# Approximate values from a learned model for possibly hypothetical materials (not first-principles results)

CaZnPt2Ga2 (P-3m1) was studied in ML-r2SCAN, where its interband imaginary permittivity ε″ at 3 eV equals 8.5.
CuNi3Hf2Te8 (P2/m) was studied in ML-r2SCAN, where its largest principal value of ωp equals 3.00 eV.
Within ML-r2SCAN+rVV10, BaIn2Se2S2 (Cccm) (at 300 K) is found to have a phonon thermal diffusivity Dph of 1.86 mm²/s.
Within ML-r2SCAN + SOC, AgCuTiCl3 (P2_1/m) is found to have a valence-band spin splitting Δv of 0.00 meV.
Within ML-r2SCAN, Er8Cr2AsSeS6 (R-3m) is found to have a resistivity × MFP, worst axis of 69 ×10⁻¹⁶ Ω m².
A missing Te atom in MgZn2Te3 (Imm2) (under the most favorable growth conditions for the defect) was studied in ML-r2SCAN with HSE06 band edges (remark: further charges may be stable), where its formation energy at the VBM for charge state +2 equals 0.41 eV.
Pt3Ni2Ag (P-3m1) was studied in ML-r2SCAN, where its root-mean-square Fermi velocity equals 6.10 ×10⁵ m/s.
LaCo2Ge (Cmcm) was studied in ML-r2SCAN, where its mean imaginary dielectric constant ε₂ due to interband transitions at wavelengths of 800 to 2500 nm equals 32.2.